Within ML-r²SCAN, Ca8Ga2Zn in P4/mmm is found to have a ρ_0λ product of 41.4 ×10⁻¹⁶ Ω m². Within ML-r²SCAN, PdMnRu2 in Fm-3m is found to have a ρ_0λ product of 8.7 ×10⁻¹⁶ Ω m².